{"compound": "Sc(0001) in contact with fluorite-structured CoSi2(110)", "method": "ML-r2SCAN+rVV10", "remark": "this method failed a lab check", "work of separation [J/m²]": 4.21}
{"compound": "orthorhombic Ca2PaPuO8", "space_group": "Cmmm, #65", "method": "ML-DFT-r2SCAN", "predicted band gap [eV]": 1.43}
{"compound": "triclinic Sr3Ta2VNi3O16", "space_group": "P1, #1", "method": "ML-r2SCAN+U", "hole mass [m_e]": 5.5}
{"compound": "tetragonal CaNdInO4", "space_group": "I4mm, #107", "system": "(110) surface", "method": "ML-DFT-r2SCAN", "remark": "4f levels left out", "ionization potential [eV]": 5.89}
{"compound": "orthorhombic Sc6O2Al", "space_group": "Immm, #71", "method": "ML-r2SCAN+rVV10", "bulk modulus [GPa]": 100}
{"compound": "rhombohedral RbGdS2", "space_group": "R-3m, #166", "system": "(10-11) surface, from the bulk band edges", "method": "ML-r2SCAN+rVV10", "ionization potential [eV]": 4.51}
{"compound": "Ga0.5625In0.4375As/Al0.4375In0.5625As heterojunction grown on Hg0.25Mg0.75Se(001)", "method": "ML-HSE06 with spin–orbit coupling", "remark": "this method failed a lab check", "electron barrier from the first layer into the second [eV]": 0.43}
{"compound": "ZnHgSi2P4", "space_group": "I-4", "method": "ML-r2SCANh", "static dielectric constant": 12.5}
{"compound": "trigonal NaTl2SbBr6", "space_group": "P-3m1, #164", "method": "ML-r2SCAN+rVV10", "hole mass [m_e]": 1.67}
{"compound": "orthorhombic Rb2Cu2Cl5", "space_group": "Pnma, #62", "method": "ML-DFT-HSE06", "formation energy [eV per atom]": -1.32}
{"compound": "Ho4AlSbS9", "space_group": "Aea2", "method": "ML-DFT-HSE06", "remark": "4f levels left out", "predicted band gap [eV]": 3.18}
{"compound": "cubic Y4AgHg3", "space_group": "Im-3m, #229", "method": "ML-DFT-r2SCAN", "formation energy [eV per atom]": -0.51}
{"compound": "CaLaMnTaO6", "space_group": "Pc", "method": "ML-DFT-r2SCAN", "mean electron effective mass [electron masses]": 5.1}
{"compound": "trigonal AlGeAs4P4S15", "space_group": "P3m1, #156", "method": "ML-DFT-HSE06", "predicted band gap [eV]": 0.04}
{"compound": "monoclinic Li3HSe2O8", "space_group": "C2/m, #12", "method": "ML-DFT-r2SCAN", "bulk modulus [GPa]": 40.8}
{"compound": "boron in iridium at 800 K", "method": "ML-DFT-r2SCAN", "free energy of segregation to grain boundaries [eV]": -1.61}
{"compound": "In0.1875Al0.5625Ga0.25N/AlN on GaN(0001)", "method": "ML-HSE06 with spin–orbit coupling", "remark": "this method failed a lab check", "electron barrier from the first layer into the second [eV]": 1.32}
{"compound": "orthorhombic SrZrO3(001)/tetragonal CuGaSe2(101) heterointerface, fit 2", "method": "ML-r2SCAN+rVV10 with HSE06 band edges", "valence offset (film less substrate) [eV]": -2.76}
{"compound": "Sn15H18FNO4Se", "space_group": "P21", "method": "ML-r2SCAN+rVV10", "mean electron effective mass [electron masses]": 1.06}
{"compound": "triclinic GeNb2O7", "space_group": "P-1, #2", "method": "ML-GW (G0W0@r2SCAN)", "predicted band gap [eV]": 4.45}
{"compound": "triclinic Y4Bi2O9", "space_group": "P1, #1", "method": "ML-DFT-r2SCAN", "mean lattice thermal conductivity with one isotope of each element at 300 K by the Boltzmann equation in r2SCAN [W/(m K)]": 2.03}
{"compound": "tetragonal SnGePt2S8", "space_group": "P4/nmm, #129", "system": "temperature: 300", "method": "ML-r2SCAN+rVV10", "mean lattice thermal conductivity with one isotope of each element at 300 K by the Boltzmann equation in r2SCAN [W/(m K)]": 21.6}
{"compound": "Ir(001) in contact with CrB-structured VB(111)", "method": "ML-r2SCAN+rVV10", "remark": "this method failed a lab check", "work of separation [J/m²]": 5.75}
{"compound": "Ti(0001) in contact with Ru-terminated caesium chloride-structured RuSi(111)", "method": "ML-r2SCAN+rVV10", "remark": "this method failed a lab check", "work of separation [J/m²]": 4.59}